Estimated by a model fitted to DFT

ML-estimated HSE gives I on O's site next to Mg on Hf's site in monoclinic HfO2 (P21/c) a binding energy (I_O^+ + Mg_Hf^0 ⇌ (I_O-Mg_Hf)^+, positive = bound) of 2.99 eV.